This document contains no calculations or measurements, only machine-learned estimates of what each named method would give. Some random noise has been added.

If you need the work of separation for the antimony(0001)/nickel monosilicide (111) (MnP type) interface after the addition of 1.3e15 chromium atoms per square centimetre (remark: this method has passed no lab check, and failed one on pairs that react), ML-predicted r2SCAN+rVV10 gives about 2.55 J/m².
Turning to the (H_O–Nb_i) defect complex in bixbyite In2O3, the ML-predicted DFT-HSE06 complex binding energy for neutral pair from neutral constituents (energy cost of separating the pair) amounts to 0.3 eV.
Going by ML-predicted DFT-HSE06, the binding energy (energy cost of separating the pair) for neutral pair from neutral constituents for interstitial Ag next to interstitial Ru in diamond cubic Si (Fd-3m) should be about 0.73 eV.
Result for the (H<sub>S</sub> + Nb<sub>i</sub>) complex in molybdenite (molybdenum disulphide) (P6<sub>3</sub>/mmc), ML-predicted DFT-HSE06 level, E<sub>b</sub> for neutral pair from neutral constituents (isolated defects minus complex): 1.8 eV.
Next is a defect pair of a Ti interstitial defect and a Nb interstitial defect in Si, where ML-predicted DFT-HSE06 puts the Eb for neutral defects (positive = bound) at about 1.0 eV.
The ML-predicted r2SCAN+rVV10 functional places the relaxed work of separation (impurity left on the energetically preferred surface) for the Al₃Sc(111)/Al-terminated vanadium aluminum carbide (0001) (211 MAX type) stack with 6.4e14 silicon atoms per square centimetre between the layers (remark: this method has passed no lab check, and failed one on pairs that react) at 1.8 J/m².
